ML estimates

At the ML-r²SCAN+rVV10 level, the (130) surface of GeS (Cmcm) (from the bulk band edges) shows an ionization energy of 4.81 eV.